Estimates, from a fitted model

# ML-estimated atomic volume Ω [Å³]; ML-estimated formation enthalpy [eV/at.]; ML-estimated highest phonon frequency [cm⁻¹]
Cd$_2$B$_7$H$_9$BrN$_{13}$ 10.44 -0.51 3493
Nb$_3$TlVBr$_{11}$ 27.0 -1.13 331
Er$_2$P$_2$RuSe$_2$O$_{18}$ 14.53 -2.00 1257
GdPtPb 22.9 -0.91 163
Ca$_2$Y$_7$Pd$_2$ 30.3 -0.41 179
Ag$_2$Zn$_5$Pb 17.43 -0.05 198
CoH4ZnO2F5 (space group Imma) 9.70 -1.82 2343
RbV$_3$PbO$_9$ 15.91 -2.22 985
Yb$_{10.45}$Tb$_{0.55}$Ge$_{10}$ 22.6 -0.82 217
ZnH12B6S2N4O 10.66 -0.59 2968
Si$_4$B$_6$Rh$_7$ 10.93 -0.50 673
CsMoOPO$_4$Br 19.20 -2.18 1200
DyBi2BrS4 24.8 -1.05 288
AlVO$_4$ 11.49 -2.80 1017
Cs$_2$HfPdF$_{10}$ 17.52 -2.92 650
Zn1.32Co1.68O4 9.67 -1.51 654
CsFe6S8Br3 (space group P21/c) 23.2 -0.72 477
K$_2$NaAlAs$_2$ 27.2 -0.70 368
Co$_3$Ag$_2$Ge$_7$ 15.72 -0.09 293
CuBi$_4$S$_6$ 24.3 -0.35 292
MgV$_2$HBa$_2$O$_9$ 13.65 -2.77 1417
RbF0.9Cl0.1 (space group Fm-3m) 24.5 -2.81 199
Pr$_2$Zr$_2$S$_7$ (space group Fd$\bar{3}$m, No. 227) 22.4 -2.11 384
MgH6C4S6 15.42 -0.16 2781
TaPOCl$_8$ 26.7 -1.35 938
BaEr2O5Pt 13.80 -3.03 706
HgY2Te4 33.2 -1.20 188
Rb$_2$NbTlS$_4$ 30.5 -1.15 434
SiPd$_3$ 13.99 -0.62 334
Rb3Al6ClO10 16.43 -3.09 934
Re1.7Os0.3Cl5O4 22.3 -1.11 964
Sr$_3$In$_2$O$_5$F$_2$ 14.98 -2.87 679